Crystal	Space group	Case	Method	Remark	Result
ScSbO₃	Pnma, no. 62	-	ML-r2SCAN+rVV10	-	formation enthalpy -2.58 eV per atom
junction between Zn₀.₅₆₂₅Cd₀.₄₃₇₅Se₀.₃₇₅Te₀.₆₂₅ and InP₀.₅As₀.₅ grown on Al₀.₁₂₅Ga₀.₈₇₅Sb(001)	-	-	ML-HSE06+SOC	this method failed a lab check	valence-band offset (first layer minus the second layer) -0.13 eV
Y₆FeGe₂S₁₄	P3, no. 143	-	ML-r2SCAN and HSE06	-	ε(0) 16.2
AcTc₄Ge₂	Cmmm, no. 65	-	ML-r2SCAN	-	modulus of elasticity in shear 75 GPa
ZrAgAu	P2₁/m, no. 11	-	ML-r2SCAN	-	ω_p 2.94 eV
BeP₂	C2/c, no. 15	germanium at the phosphorus position, defect formation energy minimized over growth conditions	ML-r2SCAN with HSE06 band edges	further charges may be stable	formation energy for E_F in the middle of the band gap 1.20 eV
TiNBr	P4/nmm, no. 129	-	ML-r2SCAN	-	electronic dielectric permittivity ε_el (r2SCAN meta-GGA) 7.08
Hg2SiSe4	Pnma	Hg vacancy, in the growth that favours it most	ML-r2SCAN+rVV10 with HSE06 band edges	further charges may be stable	formation energy for E_F in the middle of the band gap 0.85 eV
junction between β-AlGaO₃ and β-Al₀.₇₅In₀.₅Ga₀.₇₅O₃ grown on β-Ga₂O₃(2̄01)	-	-	an ML model of a dielectric-dependent hybrid+SOC	this method failed a lab check	valence-band offset (first layer minus the second layer) -0.48 eV
RbKGa2Ge2	P-3m1	-	ML-r2SCAN+rVV10	-	electron effective mass m* 0.274 m_0
Ca₃MgSc₂Pt₄Au	Pmmn, no. 59	neutral calcium vacancy defect, in the calcium-rich limit	ML-r2SCAN	-	formation energy E_f 2.52 eV
ZrSi₂(010)/PbSe(100) junction	-	-	ML-r2SCAN+rVV10	this method failed a lab check	ideal work of separation (W_sep) 1.63 J/m^2
Tb₄CoAg	F4̄3m, no. 216	-	ML-r2SCAN	-	modulus of elasticity in shear 21.8 GPa
SrMgZnS4	R3m	-	ML-HSE06	-	high-frequency dielectric constant 4.96
Y8Tm7Ga	P-6m2	-	ML-r2SCAN	-	formation enthalpy -0.06 eV per atom
Ir(001)/scheelite-type CaMoO₄(112)	-	-	ML-r2SCAN+rVV10	this method failed a lab check	separation work 1.02 J/m^2
Ba₃P₄(010) on a PbTe(110) substrate	-	-	ML-r2SCAN+rVV10 with HSE06 band edges	-	valence-band offset (film minus the substrate) 0.16 eV
SrBe₃Te₄	I4̄2m, no. 121	-	ML-r2SCAN+rVV10	-	modulus of elasticity in shear 18.2 GPa
Li4Y3Mg2Cu3	P6mm	-	ML-r2SCAN+rVV10, from the Fermi surface	-	⟨ω_p⟩ 3.07 eV
Mg₈Al₈O₇N₈Se	P1, no. 1	-	ML-HSE06	-	predicted band-gap energy 4.03 eV
In₂SiO₅	Cmc2₁, no. 36	-	ML-r2SCAN	-	ε(0) 9.7
Ca₂Ti₃O₈	P4₃32, no. 212	calcium-on-titanium antisite defect	ML-HSE06	further charges may be stable	(-/0) level relative to the valence band maximum 1.04 eV
Ca5Au2 on ZnO(000-1)	-	-	ML-r2SCAN	-	γ_int -2.98 J/m^2
NbW on amorphous HfO2	-	-	ML-r2SCAN	a learned potential made the glass	unrelaxed interfacial separation energy per unit area 3.05 J/m^2